Surrogate-model predictions

ScPt3(100)/cubic ZnS(100) interface
functional: ML-estimated r²SCAN+rVV10
remark: this method failed a lab check: work of separation
work of separation W_sep: 1.9 J m-2

I4/mmm Sr4As2O(001) on P21/m TiS3(001)
functional: ML-estimated r²SCAN+rVV10
work of separation W_sep: 0.7 J m-2